{"compound": "TaW₄Y₉As", "space_group": "I4mm", "method": "ML-DFT (r2SCAN)", "B0 [GPa]": 73}